Machine-learning estimates, not calculations

Compound; System; Method; Remark; Result
w-AlN; one Ca atom in place of a host Al atom with the K interstitial as its nearest neighbour; ML-predicted HSE06; shallow levels aren't counted; transition level above valence band (+2/+1) 0.09 eV
zinc-blende ZnSe; Be on interstitial sites [0]; ML-predicted r2SCAN; -; hopping barrier for long-range diffusion 0.72 eV